Estimates from a network trained on simulations for known or invented materials (not calculations).

ML-r2SCAN+rVV10 gives non-crystalline Ge24P14S11Se51 (remark: a learned potential made the glass) a mass density of 3.76 g cm⁻³.
ML-r2SCAN+rVV10 predicts that InCdSbTe [R3m] (remark: without LO-TO splitting) has a top zone-centre optical mode of 178 1/cm.
ML-r2SCAN+rVV10 predicts that In5Zr24Sb3Te3As3 [I4/m] has a predicted VBM–CBM gap of 0.00 eV.
ML-GW (G0W0 from r2SCAN) predicts that LaAsO4 [I4_1/amd] has a predicted VBM–CBM gap of 7.21 eV.
ML-r2SCAN+rVV10 predicts that niobium disilicide (0001) (P6_222) covered by pentatungsten trisilicide (100) (I4/mcm) (remark: this method failed a lab check) has a work of separation of 3.62 J/m2.
ML-r2SCAN+rVV10 gives tungsten diselenide (0001) (P6_3/mmc) covered by xenon tetrafluoride (10-2) (P2_1/c) (remark: this method failed a lab check) a work of separation of 0.18 J/m2.
ML-r2SCAN+rVV10 gives CN3SO2F3 [P2_1/c] an effective mass of electrons of 11.4 m_e.
ML-r2SCAN predicts that a dilute W impurity in Rh has a heat of solution with respect to the pure elemental solute of -1.14 eV.
ML-HSE06+SOC predicts that the gallium antimonide/InxAl1−xAs (x = 0.0625) interface, strained to GaAs (001) (remark: this method failed a lab check) has a VBM of GaSb relative to In0.0625Al0.9375As of 1.67 eV.
ML-r2SCAN+rVV10 gives TlNaRb2Br4 [P2/m] a mh of 2.00 m_e.
an ML model of a dielectric-dependent hybrid+SOC predicts that the sodium antimonate/barium stannate interface, strained to KTa0.75Nb0.25O3 (001) (remark: this method failed a lab check) has a VBM of NaSbO3 relative to BaSnO3 of -0.04 eV.
ML-r2SCAN+rVV10 predicts that non-crystalline In36S64 (remark: a learned potential made the glass) has a formation energy of -0.62 eV atom⁻¹.
ML-r2SCAN gives Pd2TlSe3 [P-3m1] a predicted VBM–CBM gap of 0.31 eV.
ML-r2SCAN predicts that the (010) surface of Ba2AgGe3 [Fmmm] has a surface energy γ of 0.83 J/m2.
ML-RPBE predicts that the (100) Rh5Pt8Zn3Nb surface [C222_1] has a DFT (RPBE) adsorption energy for N* of 0.11 eV.
ML-r2SCAN with HSE06 band edges predicts that a Ca_Cs center in CoCdCs2O4 [I-4] (in the growth that favours it most) (remark: further charges may be stable) has a formation energy with the Fermi level at midgap of 0.80 eV.
ML-r2SCAN gives the (100) Al2Rh2Sr surface [P4/nmm] an electron work function of 3.66 eV.
ML-r2SCAN+rVV10 gives AlLaCl6 [P-1] a heat of formation of -2.31 eV atom⁻¹.
ML-r2SCAN+rVV10 with HSE06 band edges predicts that tungsten (100) (Pm-3n) on a Ba2BiSbO6 (10-11) (R-3) substrate (remark: this method failed a lab check) has a φBn of 0.61 eV.
ML-r2SCAN predicts that amorphous SiO2/HfO2 with a mixed-oxide dipole layer (50% Be, 50% Sr) (remark: a learned potential made the glass; this method failed a lab check; the HfO2 is largely crystalline) has a threshold voltage shift ΔVth of -0.661 V.
ML-r2SCAN gives amorphous Si96Mg4 oxide (remark: a learned potential made the glass) a predicted Eg including tail states of 5.04 eV.
ML-r2SCAN predicts that CuMgAl4 [Pmma] has a bare plasma frequency ωpl of 6.28 eV.
ML-r2SCAN+rVV10 gives the (101) surface of MgSi4 [Pnma] a surface energy γ of 1.15 J/m2.
ML-r2SCAN+rVV10 predicts that amorphous Hf87Y13 oxynitride with 39% N (remark: a learned potential made the glass) has a modulus of elasticity of 155 GPa.